Estimates, from a fitted model

# ML-estimated longitudinal sound velocity [km/sec]; ML-estimated hardness [GPa]; ML-estimated formation enthalpy [eV atom⁻¹]
YGeTe₃ = 2.90, 1.67, -0.8
Eu₂LaF₇ = 4.44, 3.42, -4.2
PbMg = 2.70, 0.52, -0.18
Sn₀.₉₅Ge₀.₀₅ = 3.36, 1.39, -0.02
La2AlC = 4.50, 3.76, -0.43
MgEu₂Sb₂ = 3.51, 2.66, -1.1
Ni₂MgGeSb₂ = 4.73, 5.9, -0.37
Ba₀.₄₂Ni₄Sb₅.₇₂Sn₆.₂₈ = 4.32, 4.96, -0.27